Estimated by a model fitted to DFT

Q: What does ML-hybrid DFT (HSE06) give for N on O's site next to interstitial Cu in HfZrO4 in Pc (an ordered alloy)?
A: The association energy ((N_O–Cu_i)^{6+} from N_O^{4+} + Cu_i^{2+}, isolated defects minus complex) is -1.04 eV.

Q: What does ML-predicted hybrid DFT (HSE06) give for the H-S pair (H_i–S_O) in α-Al2O3?
A: The association energy ((S_O–H_i)^{+} from S_O^{0} + H_i^{+}, isolated defects minus complex) is 0.7 eV.

Task: estimate the surrogate hybrid DFT (HSE06) result for the O-Mn pair (O_N–Mn_Al) in wurtzite AlN in P63mc, #186.
Answer: association energy ((Mn_Al–O_N)^{0} from Mn_Al^{-} + O_N^{+}, isolated defects minus complex) 1.11 eV

Task: estimate the ML-predicted hybrid DFT (HSE06) result for the Ga-Sb pair (Ga_i–Sb_Ga) in wurtzite GaN (remark: shallow levels aren't counted).
Answer: (3+/2+) CTL above the VBM 2.52 eV

Q: What does ML-DFT (r2SCAN) give for C-vacancy-assisted migration of C-site vanadium in 3C-SiC in F-43m, #216 (charge state -1)?
A: The migration barrier is 4.33 eV.

Q: What does surrogate DFT (r2SCAN) give for O-vacancy-assisted migration of O-site Cl in bixbyite Sc2O3 in Ia-3, #206 (charge state +1)?
A: The migration barrier is 3.57 eV.

Q: What does ML-hybrid DFT (HSE06) give for the F-Sb pair (F_i–Sb_B) in h-BN?
A: The association energy (Fermi level at the valence band maximum, isolated defects minus complex) is 0.81 eV.

Q: What does ML-predicted hybrid DFT (HSE06) give for the Ni-vacancy pair (Ni_i–V_Zr) in monoclinic ZrO2?
A: The association energy (neutral defects, isolated defects minus complex) is 5 eV.

Task: estimate the estimated hybrid DFT (HSE06) result for the Zr-Cl pair (Zr_Al–Cl_O) in rhombohedral LaAlO3 (remark: shallow levels aren't counted).
Answer: (2+/+) CTL above the VBM 5.31 eV

Q: What does estimated hybrid DFT (HSE06) give for the H-W pair (H_i–W_Si) in tetragonal ZrSiO4 in I41/amd, #141 (remark: shallow levels aren't counted)?
A: The (3+/2+) CTL above the VBM is 3.12 eV.

Task: estimate the estimated hybrid DFT (HSE06) result for the Sn-Ca pair (Sn_Ga–Ca_Ga) in β-Ga2O3 in C2/m, #12 (remark: shallow levels aren't counted).
Answer: (+/0) CTL above the VBM 0.48 eV

Task: estimate the estimated hybrid DFT (HSE06) result for the C-Al pair (C_i–Al_Si) in quartz (SiO2) in P3221, #154.
Answer: association energy (neutral defects, isolated defects minus complex) 3.78 eV

Task: estimate the ML-predicted hybrid DFT (HSE06) result for the Cl-Ag pair (Cl_S–Ag_Mo) in molybdenite (MoS2) in P63/mmc, #194 (remark: shallow levels aren't counted).
Answer: (-/2-) CTL below the CBM 0.42 eV

Task: estimate the ML-predicted hybrid DFT (HSE06) result for C_i migration in diamond-cubic Si in Fd-3m, #227 (charge state +2).
Answer: migration barrier 0.92 eV

Task: estimate the surrogate hybrid DFT (HSE06) result for W on Hf's site next to Y on Hf's site in HfO2 in Pca21 (remark: shallow levels aren't counted).
Answer: (0/-) CTL above the VBM 3.68 eV

Task: estimate the ML-hybrid DFT (HSE06) result for the Li-Si pair (Li_i–Si_Zn) in wurtzite ZnO in P63mc, #186.
Answer: association energy (Fermi level at the valence band maximum, isolated defects minus complex) -1.03 eV

Task: estimate the surrogate hybrid DFT (HSE06) result for a defect pair of a vanadium interstitial defect and substitutional Cd on the W site in 2H-WSe2.
Answer: association energy (Fermi level at the conduction band minimum, isolated defects minus complex) 1.71 eV

Task: estimate the surrogate hybrid DFT (HSE06) result for Ba on Ga's site next to Se on P's site in zinc-blende GaP in F-43m.
Answer: association energy ((Ba_Ga–Se_P)^{0} from Ba_Ga^{-} + Se_P^{+}, isolated defects minus complex) 0.63 eV

Q: What does ML-DFT (r2SCAN) give for Cl_i migration in bixbyite Y2O3 in Ia-3, #206 (charge state +1)?
A: The migration barrier is 1.61 eV.

Q: What does estimated hybrid DFT (HSE06) give for C on Te's site next to interstitial K in zinc-blende CdTe in F-43m?
A: The association energy ((C_Te–K_i)^{-} from C_Te^{2-} + K_i^{+}, isolated defects minus complex) is 0.83 eV.

Q: What does estimated hybrid DFT (HSE06) give for the Sr-Na pair (Sr_Mg–Na_Mg) in rock-salt MgO?
A: The association energy (neutral defects, isolated defects minus complex) is 0.4 eV.

Q: What does estimated hybrid DFT (HSE06) give for the O-Au pair (O_C–Au_C) in cubic diamond (C)?
A: The association energy ((Au_C–O_C)^{-} from Au_C^{-} + O_C^{0}, isolated defects minus complex) is 5.06 eV.

Task: estimate the ML-hybrid DFT (HSE06) result for Fe on Ti's site next to N on O's site in anatase TiO2 in I41/amd.
Answer: association energy (neutral defects, isolated defects minus complex) 0.91 eV

Task: estimate the surrogate hybrid DFT (HSE06) result for B-vacancy-assisted migration of B-site Ta in zinc-blende BAs in F-43m, #216 (charge state +1).
Answer: migration barrier 4.19 eV

Task: estimate the surrogate hybrid DFT (HSE06) result for the Na-As pair (Na_Cu–As_O) in cuprite Cu2O (remark: shallow levels aren't counted).
Answer: (0/-) CTL above the VBM 1.01 eV